Neither calculated nor measured, every value below is a machine-learned model's estimate of what the named method would find. Some random noise has been added.

Question: For the complex formed by Cl on the O site and Sb on the Zr site in zirconium silicate (I4_1/amd), what is the pairing energy (energy released on pairing) for neutral pair from neutral constituents in ML-estimated HSE06? Answer: 1.31 eV.
The ML-estimated HSE06 functional places the binding energy Eb for neutral defects (isolated defects minus complex) for interstitial fluorine neighboring a hydrogen dopant on a selenium site (F_i–H_Se) in zinc-blende ZnSe at about 2.48 eV.
For interstitial Mn next to interstitial Zr in HfSiO4 (I41/amd), the binding energy (positive if they attract) (between neutral defects) at the ML-estimated HSE06 level of theory is 1.0 eV.
Method: ML-estimated HSE06; property: binding energy (positive if they attract) (between neutral defects); structure: the Ni-F pair (NiZn–FS) in zinc blende ZnS; value: about 1.2 eV.
We consider Te on O's site next to interstitial Co in theta-Al2O3 (C2/m), for which the ML-estimated HSE06 complex binding energy (isolated defects minus complex) for neutral pair from neutral constituents is about 0.1 eV.
ML-estimated HSE06 binding energy for neutral pair from neutral constituents (positive if bound) for the (Vac_{O}–P_{O}) defect complex in cubic yttrium oxide (Ia-3, #206): 4.5 eV.
For the complex formed by substitutional boron on the titanium site and substitutional niobium on the titanium site in tetragonal strontium titanate (I4/mcm), the ML-estimated HSE06 pair binding energy (positive if bound) for neutral defects is 2.9 eV.
The value we adopt for the ML-estimated HSE06 complex binding energy for neutral pair from neutral constituents (positive = bound) of the complex formed by platinum on the gallium site and interstitial silver in GaP is 1.19 eV.
Based on ML-estimated HSE06, the E_b (neutral defects, isolated defects minus complex) for an interstitial F atom neighboring an interstitial Cl atom in cubic yttria is estimated at 0.4 eV.
